# Properties predicted by machine learning for real and hypothetical materials (not first-principles results)

With ML-r2SCAN+rVV10, we obtain for amorphous Se44Sn35Sb21 (remark: a learned potential made the glass) a Young's modulus of 27.1 GPa.
Calculations on Ba2SrWO6 (I4/m) with ML-r2SCAN meta-GGA yield a hole effective mass of 3.8 mₑ.